Machine-learning estimates, not calculations

ErMg(110) on a VN(100) substrate by surrogate r²SCAN+rVV10 → ideal work of separation 2.51 J m-2
I4/mmm TiAl3(001) on P63/mmc Ru(0001) by surrogate r²SCAN+rVV10 → ideal work of separation 4.81 J m-2